A fitted model's guesses (not simulated directly).

With ML-DFT (r2SCAN), we obtain for ScCoRuSi (#216) an interband ε2 (0.75 eV) of 26.4.

With ML-DFT (r2SCAN), we obtain for Y₃InGa₂O₉ (#14) a Debye temperature of the mean phonon frequency of 646 K.